{"compound": "olivine-type Mg2SnS4", "system": "at T = 300 K", "method": "ML-r²SCAN", "phonon thermal conductivity of the isotopically pure crystal [W m⁻¹ K⁻¹]": 2.91}
{"compound": "orthorhombic K2Li4SbAs", "space_group": "Pmm2, no. 25", "system": "temperature: 300", "method": "ML-r²SCAN", "directionally averaged lattice thermal conductivity κ_l at 300 K for a monoisotopic composition (Peierls–Boltzmann equation, r2SCAN) [W m⁻¹ K⁻¹]": 1.65}
{"compound": "KDyPdO3", "space_group": "C2/m", "system": "at 300 K", "method": "ML-r²SCAN", "phonon thermal conductivity of the isotopically pure crystal [W m⁻¹ K⁻¹]": 4.2}
{"compound": "monoclinic MgWO4", "space_group": "P2/c, no. 13", "method": "ML-r²SCAN", "directionally averaged lattice thermal conductivity κ_l at 300 K for a monoisotopic composition (Peierls–Boltzmann equation, r2SCAN) [W m⁻¹ K⁻¹]": 7.3}
{"compound": "trigonal YAgTe2", "space_group": "P3m1, no. 156", "system": "temperature: 300", "method": "ML-r2SCAN+rVV10", "directionally averaged lattice thermal conductivity κ_l at 300 K for a monoisotopic composition (Peierls–Boltzmann equation, r2SCAN) [W m⁻¹ K⁻¹]": 0.92}
{"compound": "monoclinic La3ScFe3O9", "space_group": "P2/m, no. 10", "system": "at T = 300 K", "method": "ML-r²SCAN", "phonon thermal conductivity of the isotopically pure crystal [W m⁻¹ K⁻¹]": 2.79}
{"compound": "monoclinic Na14TiMn2InO12", "space_group": "C2, no. 5", "system": "at T = 300 K", "method": "ML-r²SCAN", "phonon thermal conductivity of the isotopically pure crystal [W m⁻¹ K⁻¹]": 2.16}
{"compound": "CsKMnAs2O6", "space_group": "P21", "system": "at 300 K", "method": "ML-r2SCAN+U", "phonon thermal conductivity of the isotopically pure crystal [W m⁻¹ K⁻¹]": 0.70}
{"compound": "BiSbO4", "space_group": "C2/m", "system": "at 300 K", "method": "ML-r²SCAN", "phonon thermal conductivity of the isotopically pure crystal [W m⁻¹ K⁻¹]": 6.3}
{"compound": "triclinic Fe5Y3O12", "space_group": "P1, no. 1", "method": "ML-r²SCAN", "directionally averaged lattice thermal conductivity κ_l at 300 K for a monoisotopic composition (Peierls–Boltzmann equation, r2SCAN) [W m⁻¹ K⁻¹]": 5.8}
{"compound": "K8Na4Ag6Sb3P3", "space_group": "Cmc21", "method": "ML-r2SCAN+rVV10", "directionally averaged lattice thermal conductivity κ_l at 300 K for a monoisotopic composition (Peierls–Boltzmann equation, r2SCAN) [W m⁻¹ K⁻¹]": 0.62}
{"compound": "rhombohedral Sr3Ga(BO3)3", "space_group": "R-3, no. 148", "system": "at T = 300 K", "method": "ML-r²SCAN", "phonon thermal conductivity of the isotopically pure crystal [W m⁻¹ K⁻¹]": 3.00}